NbSn₈Ir₂Rh₆ (space group P31m)
functional: ML-DFT (r2SCAN)
Drude plasma energy ħΩ_p: 3.43 eV

YSbO₄ (space group I4₁/amd)
functional: ML-DFT (r2SCAN)
static ε_r: 10.6

ScSiAg (space group Cmmm), Sc diffusion via vacancies, path: the easiest
functional: ML-r²SCAN+rVV10 on a learned potential's paths
migration energy: 1.89 eV

Si₀.₆₇Al₀.₂₂La₀.₁₁OxNy glass (N/(N+O) = 0.5)
functional: ML-DFT (r2SCAN)
remark: a learned potential made the glass
low-frequency dielectric constant: 9.8

Pt7Te (space group Fm-3m), (331) surface
functional: ML-r²SCAN+rVV10
surface energy γ: 1.42 J/m^2

LiBi(SeO₄)₂ (space group I4̄)
functional: ML-PBE0
optical dielectric constant: 3.85

CdAlAsTe (space group Ibca)
functional: ML-r²SCAN and r²SCAN+rVV10
static ε_r: 11.1

Sb (space group R3̄m), dilute Hf impurity
functional: ML-r²SCAN+rVV10
enthalpy of solution from the pure element: 0.71 eV

cubic pyrochlore Sc₂Ge₂O₇, Cuᵢ center
functional: an ML model of the study of a defect (r²SCAN, against HSE06's band edges, with one trapped carrier's self-interaction removed)
remark: further charges may be stable
ΔE_f of the defect at midgap under optimal growth conditions for its formation: 3.90 eV

Ta₂O₅-Y₂O₃ glass (37 mol% Y₂O₃, balance Ta₂O₅)
functional: ML-r²SCAN+rVV10
remark: a learned potential made the glass
formation energy relative to the pure elements: -3.35 eV atom⁻¹

amorphous In31Se35S34
functional: ML-r²SCAN+rVV10
remark: a learned potential made the glass
density: 4.67 g/cc

Lu3SiSe2 (space group P-3m1)
functional: ML-r²SCAN+rVV10
estimated E_gap: 0.00 eV

V4GeC2 (space group P4/mbm)
functional: ML-DFT (r2SCAN)
shear modulus μ: 126 GPa

ScCo on Si(001), with segregated Al
functional: ML-DFT (r2SCAN)
interfacial energy σ: -0.07 J/m^2

Cu₄MnSe₄ (space group I4̄2m)
functional: ML-hybrid DFT (HSE06)
estimated E_gap: 0.00 eV

Zr₈Ru₂N₅ (space group P4/nmm)
functional: ML-DFT (r2SCAN)
estimated E_gap: 0.00 eV

two-layer AuI
functional: ML-r²SCAN+rVV10
remark: this method failed a lab check
reversible work of separation per unit interface area: 0.262 J/m^2

HErO₂ (space group R3̄m), Cd_Er center, at the allowed chemical potentials that minimize its formation energy
functional: ML-r²SCAN with HSE06 band edges
remark: further charges may be stable
formation energy for E_F in the middle of the band gap: -0.31 eV

Hf₀.₉₄Lu₀.₀₆OxNy glass (N/(N+O) = 0.5)
functional: ML-r²SCAN+rVV10
remark: a learned potential made the glass
Young's modulus E: 164 GPa

interface between Os(0001) and corundum-structured Ga₂O₃(112̄0)
functional: ML-r²SCAN+rVV10 with HSE06 band edges
barrier height Φ_Bn: 1.14 eV

AlSi3As4 (space group P4332)
functional: ML-hybrid DFT (HSE06)
estimated E_gap: 1.79 eV

Co₂₈Fe₃₁Si₄₁ glass
functional: ML-DFT (r2SCAN)
remark: a learned potential made the glass
density: 6.65 g/cc

KSr2Ta3O10 (space group P4/mmm), (112) surface
functional: ML-r²SCAN+rVV10
E_vac − E_VBM: 5.86 eV

interface between Au(001) and BaO(001)
functional: ML-r²SCAN+rVV10
remark: this method failed a lab check
interfacial cleavage energy: 0.86 J/m^2

ZnTi4Bi2O (space group P-6m2)
functional: ML-DFT (r2SCAN)
shear modulus μ: 39.6 GPa

VSe₂/BiOBr monolayer contact
functional: ML-r²SCAN+rVV10 with HSE06 band edges
remark: this method failed a lab check
barrier height Φ_Bn: 0.34 eV

PbVO₃ (space group P2₁/m), Vac_O⁰ center, O-rich
functional: ML-r²SCAN+U
formation energy E_f: 4.33 eV

SrV₂SiB₂O₁₁ (space group R3̄m)
functional: ML-DFT (r2SCAN)
formation energy per atom: -2.73 eV atom⁻¹

Ti₁₀Sn₂C₉ (space group P3̄m1), (011̄2) surface
functional: ML-DFT (r2SCAN)
vacuum work function: 3.98 eV

BaYLiS3 (space group P21/m)
functional: ML-r²SCAN and r²SCAN+rVV10
static ε_r: 12.3

Ba₂YMnS₅ (space group Cmc2₁)
functional: ML-r²SCAN+rVV10
bulk modulus B_0: 45.8 GPa

Al(111)/CuGaTe₂(110) stack
functional: ML-r²SCAN+rVV10 with HSE06 band edges
remark: this method failed a lab check
barrier height Φ_Bn: 0.71 eV